ML estimates for known or invented materials:

With ML-r²SCAN, we obtain for Ba₂AgZn₃ [Cm, No. 8] a shear modulus of 9.4 GPa.

Calculations on vanadium at the magnesium position in BaMg₅As₄ [P-3m1, No. 164] (optimal growth conditions for forming the defect) with ML-r2SCAN with HSE06 band edges (remark: further charges may be stable) yield a formation energy with Fermi level in mid gap of 0.87 eV.

With ML-r²SCAN, we obtain for SrCaO₂ [I4₁/amd, No. 141] a formation energy of -3.06 eV/atom.

With ML-r2SCAN+rVV10, we obtain for RbSrBr₂Cl [Cmcm, No. 63] a predicted band gap of 5.01 eV.

Calculations on ThSc₂ (110) [Cmcm, No. 63] with ML-r²SCAN yield a work function of 3.24 eV.

With ML-HSE, we obtain for amorphous Al66Mg34 oxynitride with 22% N (remark: a learned potential made the glass) a predicted gap with tail states of 3.73 eV.

With ML-r2SCAN+rVV10, we obtain for MgAg₂Bi [P4/mmm, No. 123] a shear modulus of 16.7 GPa.

With ML-r²SCAN, we obtain for Zr₄CdGa₆Fe [P-3, No. 147] a formation energy of -0.46 eV/atom.

With ML-r²SCAN, we obtain for EuZnSn [P63/mmc] a bulk modulus of 47.3 GPa.

With ML-r2SCAN+rVV10, we obtain for GaSeCl (0001) [P-3m1, No. 164] an ionization energy of 7.44 eV.

With ML-HSE06+SOC, we obtain for the GaAs/Zn₀.₃₇₅Cd₀.₆₂₅S₀.₆₂₅Se₀.₃₇₅ interface grown on In₀.₅₆₂₅Ga₀.₄₃₇₅P(001) (remark: this method failed a lab check) a hole barrier from the first layer into the second of 1.12 eV.

Calculations on TaN-ended tungsten carbide-structured TaN(10−11) covered by Ce(111) with ML-r2SCAN+rVV10 (remark: this method failed a lab check) yield a work of separation of 3.25 J/m².

With ML-HSE, we obtain for Rb₃UNp₃S₈ [R-3m, No. 166] a predicted band gap of 1.52 eV.

With ML-r2SCAN and r2SCAN+rVV10, we obtain for KHo₂AgSe₄ [Cmcm, No. 63] a static dielectric constant of 14.6.

With ML-r2SCAN+U, we obtain for Ba₄Sc₂Fe₂O₁₁ [Pmc2₁, No. 26] a predicted band gap of 0.70 eV.

With ML-r²SCAN, we obtain for CaCuZnMnSe₄ [Pm, No. 6] a bulk modulus of 50.7 GPa.

With ML-r²SCAN, we obtain for BaAl₄Si₄ [I4₁/acd, No. 142] a formation energy of -0.10 eV/atom.

With ML-r2SCAN+rVV10 with HSE06 band edges, we obtain for C2/c Y2MoO6(010) on I4/m Ba2CaWO6(001) a valence offset (film less substrate) of 0.11 eV.

Calculations on BaPd₄BiP₂ (112) [P4/mmm, No. 123] with ML-r²SCAN yield a work function of 3.88 eV.

With ML-r2SCAN+rVV10, we obtain for cubic RbBr(100) on a cubic TaN(100) substrate (remark: this method failed a lab check) a work of separation of 0.40 J/m².

With ML-r2SCAN+rVV10, we obtain for P63mc ZnO(0001)B on Fm-3m K2Te(111) (remark: this method failed a lab check) a work of separation of 1.03 J/m².

With ML-GGA-PBEsol, we obtain for Cu₃NiSbO₇ [P2₁, No. 4] a bulk modulus of 152 GPa.

With ML-r2SCAN+rVV10 with HSE06 band edges, we obtain for R3m Sb2TeSe2(0001) on Cmcm BaPdS2(110) a valence offset (film less substrate) of -0.15 eV.

With ML-r²SCAN, we obtain for Gd₄Y₈Sn₂Pd₃Pt₄ [P2₁/m, No. 11] a plasma frequency of 1.94 eV.

With ML-r²SCAN, we obtain for a-Si₁₉.₇Al₁₁.₅Ta₃.₄Y₂.₆O₅₀.₂N₁₂.₆ (remark: a learned potential made the glass) a formation energy of -2.60 eV/atom.

With ML-r²SCAN, we obtain for La₃Ni₂Ge₂ (001) [Immm, No. 71] a surface energy of 0.62 J/m2.

With ML-r²SCAN, we obtain for the neutral sulfur vacancy in AlW₄S₈ [F-43m, No. 216] (sulfur-rich environment) a formation energy of 3.65 eV.

Calculations on the Al₀.₃₁₂₅In₀.₆₈₇₅As/Al₀.₂₅Ga₀.₇₅As₀.₃₇₅P₀.₆₂₅ interface grown on GaAs₀.₈₇₅Sb₀.₁₂₅(001) with ML-HSE06+SOC (remark: this method failed a lab check) yield an electron barrier from the first layer into the second of 0.30 eV.

Calculations on the (021) surface of Sr3Ga3BiB2O12 [Pbam] (from the bulk band edges) with ML-HSE yield an ionization energy of 6.68 eV.

Calculations on ZrAu₂Al₅ (103) [Immm, No. 71] with ML-r²SCAN yield a work function of 4.35 eV.

With ML-r²SCAN, we obtain for Ni3Bi4B2 [Pmmn] a shear modulus of 18.5 GPa.

Calculations on Ta8SeS [Cm] with ML-r²SCAN yield a phonon-limited resistivity at 300 K of 112 μΩ cm.